# ML estimates

Compound & Symmetry & Method & Formation energy [eV/atom] \\
\hline
triclinic Cu5Fe4Si6O20 & P1 & ML-r²SCAN+U & -2.08 \\
tetragonal ordered Ag2Se0.5S0.5 & P4/mmm & ML-r²SCAN & -0.09 \\
orthorhombic Sc8Ag7Sn8Pt & Cmcm & ML-r²SCAN & -0.53 \\
Na2ZnSiTe4 & I-4 & ML-r²SCAN+rVV10 & -0.57 \\